Output of a DFT surrogate for possibly hypothetical materials

Calculations on B on La's site in La2MnTiS6 (space group P21/c) (in the growth that favours it most) with ML-r²SCAN with HSE06 band edges (remark: further charges may be stable) yield a formation energy with Fermi level in mid gap of 2.23 eV. Calculations on a S-site vacancy in CsTa2SbPt3S14 (space group Pbam, orthorhombic) (in the growth that favours it most) with ML-r²SCAN with HSE06 band edges (remark: further charges may be stable) yield a formation energy with Fermi level in mid gap of 0.84 eV.